# A fitted model's guesses for real and hypothetical materials (not simulated directly)

Calculations on Cs3Rb2Cd6In2SnBr21 in P-3m1 with ML-r2SCAN+rVV10 shifted to the HSE06 gap yield a n at 589 nm of 2.0.
With ML-r2SCAN+rVV10 shifted to the HSE06 gap, we obtain for ordered GeTe0.25S0.75 in Pm, monoclinic a n at 589 nm of 5.0.
With ML-r2SCAN shifted to the HSE06 gap, we obtain for Rb2Mg3SiP4 in C222, orthorhombic a n at 589 nm of 2.7.
With ML-r2SCAN shifted to the HSE06 gap, we obtain for GeMoTeO6 in R-3, rhombohedral a n at 589 nm of 2.4.
With ML-r2SCAN shifted to the HSE06 gap, we obtain for TlSc2PS2 in P-3m1, trigonal a n at 589 nm of 3.3.
With ML-r2SCAN+U shifted to the HSE06 gap, we obtain for Mn(OH)2 (manganese dihydroxide) in P-3m1, trigonal a n at 589 nm of 1.7.
With ML-r2SCAN+rVV10 shifted to the HSE06 gap, we obtain for Fr4Cs6Zn5Br20 in I-4 a n at 589 nm of 1.8.
With ML-r2SCAN shifted to the HSE06 gap, we obtain for Fr2Be3Ge5O14 in P-1, triclinic a n at 589 nm of 1.7.
Calculations on CH4TeN2O4 in P2/c, monoclinic with ML-r2SCAN+rVV10 shifted to the HSE06 gap yield a n at 589 nm of 1.9.
Calculations on La2Zr2O7 (lanthanum zirconium oxide) in C2/m, monoclinic with ML-r2SCAN shifted to the HSE06 gap yield a n at 589 nm of 1.9.
With ML-r2SCAN shifted to the HSE06 gap, we obtain for CsK2YNb2O8 in P3m1 a n at 589 nm of 1.8.
With ML-r2SCAN+U shifted to the HSE06 gap, we obtain for Ni5(SO4)4 in P-1, triclinic a n at 589 nm of 1.8.